## GeAs2O5 (P21)
ML-r2SCAN results
remark: without LO-TO splitting
highest-frequency Γ mode without LO–TO splitting: 904 cm⁻¹

## K2PdF6 (Fm-3m)
ML-r2SCAN results
remark: without LO-TO splitting
highest-frequency Γ mode without LO–TO splitting: 601 cm⁻¹

## ZrPd3 (P63/mmc)
ML-r2SCAN results
remark: without LO-TO splitting
highest-frequency Γ mode without LO–TO splitting: 210 cm⁻¹

## K2LiScF6 (Fm-3m)
ML-r2SCAN results
remark: without LO-TO splitting
highest-frequency Γ mode without LO–TO splitting: 536 cm⁻¹

## Rb3Sc3USe8 (R-3m)
ML-r2SCAN+rVV10 results
remark: without LO-TO splitting
highest-frequency Γ mode without LO–TO splitting: 257 cm⁻¹

## NbVAsO6 (C2/m)
ML-PBEsol+U results
remark: without LO-TO splitting
highest-frequency Γ mode without LO–TO splitting: 835 cm⁻¹

## AgSbO3 (C2/m)
ML-PBE0 results
remark: without LO-TO splitting
highest-frequency Γ mode without LO–TO splitting: 722 cm⁻¹

## Sr3(BO3)2 (R-3c)
ML-r2SCAN results
remark: without LO-TO splitting
highest-frequency Γ mode without LO–TO splitting: 1263 cm⁻¹

## Ac3O4Br (Cmcm)
ML-r2SCAN+U results
remark: without LO-TO splitting
highest-frequency Γ mode without LO–TO splitting: 507 cm⁻¹

## La2YTa2SbO12 (C2/c)
ML-HSEsol results
remark: without LO-TO splitting
highest-frequency Γ mode without LO–TO splitting: 825 cm⁻¹

## AlTa2O6 (Cmmm)
ML-r2SCAN results
remark: without LO-TO splitting
highest-frequency Γ mode without LO–TO splitting: 847 cm⁻¹

## LuTaO4 (P2/c)
ML-r2SCAN results
remark: without LO-TO splitting
highest-frequency Γ mode without LO–TO splitting: 824 cm⁻¹

## CeB2O4Cl (P-1)
ML-r2SCAN+U+rVV10 results
remark: without LO-TO splitting
highest-frequency Γ mode without LO–TO splitting: 1485 cm⁻¹

## SrGe(BO3)2 (R-3)
ML-r2SCAN results
remark: without LO-TO splitting
highest-frequency Γ mode without LO–TO splitting: 1252 cm⁻¹

## K2HgGeTe4 (P1)
ML-r2SCAN+rVV10 results
remark: without LO-TO splitting
highest-frequency Γ mode without LO–TO splitting: 234 cm⁻¹

## Sr2MoO5 (Cmc21)
ML-r2SCAN results
remark: without LO-TO splitting
highest-frequency Γ mode without LO–TO splitting: 913 cm⁻¹